Compound & Symmetry & Theory & Shear modulus [GPa] \\
\hline
V$_3$Fe$_2$ReC & P2/m & ML-r2SCAN & 116 \\
Sr3Mg3In8 & R3m & ML-r2SCAN & 23.0 \\
CaPtV2O8 & P-3m1 & ML-r2SCAN & 26.5 \\
Ba$_3$Mg$_2$P$_4$ & C2/m & ML-r2SCAN & 30.4 \\
NiTi$_5$P$_2$S$_4$ & Pmma & ML-r2SCAN & 71 \\
Ni3ZrO5 & Pca21 & ML-r2SCAN+U & 77 \\
KC$_2$ & P6/mmm & ML-r2SCAN & 40.4 \\
LaNpF$_6$ & C2 & ML-r2SCAN & 31.5 \\
Ru$_3$Pd$_{13}$ & Amm2 & ML-r2SCAN & 67 \\
Y$_3$Ag$_4$AlS$_8$ & C2/m & ML-r2SCAN+rVV10 & 18.8 \\
SrMg$_{11}$ & I4$_1$/amd & ML-r2SCAN & 25.2 \\
Re$_4$Ni$_7$Zn & P4mm & ML-r2SCAN & 115 \\
Ti$_3$IrPd$_2$ & P4/mmm & ML-r2SCAN & 62 \\
BaIn$_2$As$_2$O$_7$ & R32 & ML-r2SCAN & 13.6 \\
PrAgAsF & P4/nmm & ML-r2SCAN & 46.4 \\
K$_2$TiGeO$_4$ & Pca2$_1$ & ML-r2SCAN & 17.9 \\